Rough figures, taken from calculations and perturbed at random

At the approximate HSE06 level, a complex of a single In vacancy and a single H interstitial at nearest-neighbour separation in InGaZnO4 (space group P2/m) (an ordered alloy) (remark: the host may rearrange around v_In–H_i(0); the host may rearrange around v_In(0)) shows a neutral binding energy of 2.74 eV.